Task: estimate the ML-r2SCAN+rVV10 result for NiCoMnPd4C7N7SeS7Br3Cl3 (P-3).
Answer: enthalpy of formation -0.16 eV/atom

Task: estimate the ML-r2SCAN+rVV10 result for a film of Ca(111) [Fm-3m] on MnAl(201) [P4/mmm] (remark: this method failed a lab check).
Answer: interfacial work of separation 1.92 J m-2

Q: What does ML-r2SCAN+rVV10 give for amorphous Ge-S-Si (28 at.% S and 25 at.% Si, balance Ge) (remark: a learned potential made the glass)?
A: The Young's modulus is 68 GPa.

Task: estimate the ML-r2SCAN+U result for CaCr2O6 (Amm2).
Answer: modulus of rigidity 24.4 GPa